# Output of a DFT surrogate for materials that may not exist

ML-revTPSS gives H2PdZr2 (I4/mmm, #139) a heat of formation of -0.6 eV/atom.